amorphous La53Hf47 oxynitride with 5% N | ML-DFT-r2SCAN (remark: a learned potential made the glass) | dielectric constant κ (static) 23
glassy Si₀.₅₅Al₀.₂₇B₀.₁₈O₁.₂₇N₀.₃₄ | ML-DFT-r2SCAN (remark: a learned potential made the glass) | dielectric constant κ (static) 5.5
glassy HfO₂-TeO₂-B₂O₃ (molar ratio 53.3:35.6:11.1) | ML-DFT-r2SCAN (remark: a learned potential made the glass) | dielectric constant κ (static) 15
amorphous Hf37Ta30La24Al9 oxide | ML-DFT-r2SCAN (remark: a learned potential made the glass) | dielectric constant κ (static) 19